Estimates for ideal, clean interfaces

Formula  Method  Remark  Work of separation [J/m²]
Ta-terminated TaN (10−11) (tungsten carbide type)/Bi (0001) interface  ML-predicted r2SCAN+rVV10  this method has passed no lab check, and failed one on pairs that react  1.57
monazite-type LaPO4 (010)/Y (0001) interface  ML-predicted r2SCAN+rVV10  this method failed a lab check: a work of adhesion's change between two substrates  0.98
Fdd2 PtF4(100) on P63/mmc MoSe2(0001)  ML-predicted r2SCAN+rVV10  -  0.65
P63/mmc Zn(0001) on Pnma K2SO4(100)  ML-predicted r2SCAN+rVV10  this method failed a lab check: work of separation  0.26
film of Ir2Si (100) [Pnma] on LiPb (11-20) [R-3m]  ML-predicted r2SCAN+rVV10  -  2.78
film of K2S3 (010) [Cmc21] on SrMnO3 (100) [Pm-3m]  ML-predicted r2SCAN+rVV10  -  1.32
film of YPO4 (100) [I41/amd] on TaVO5 (010) [Pnma]  ML-predicted r2SCAN+rVV10  -  0.94
film of Nb3Au (100) [Pm-3n] on PbTe (100) [Fm-3m]  ML-predicted r2SCAN+rVV10  this method failed a lab check: work of separation  1.94